Estimated by a model fitted to DFT

Task: estimate the surrogate HSE result for Si on Hf's site next to Si on O's site in monoclinic HfO2 (space group P21/c) (remark: shallow levels aren't counted).
Answer: (+4/+2) charge transition level above the VBM 2.65 eV